Surrogate-model predictions

Calculations on the tetragonal Y<sub>2</sub>BiO<sub>2</sub> (103)/hexagonal WB<sub>2</sub> (0001) interface with ML-estimated r2SCAN+rVV10 yield a work of separation of 2.38 J/m².
With ML-estimated r2SCAN+rVV10, we obtain for P-3m1 Ag2F(10-10) on R3m InSe(0001) (remark: this method failed a lab check: work of separation) a work of separation of 0.52 J/m².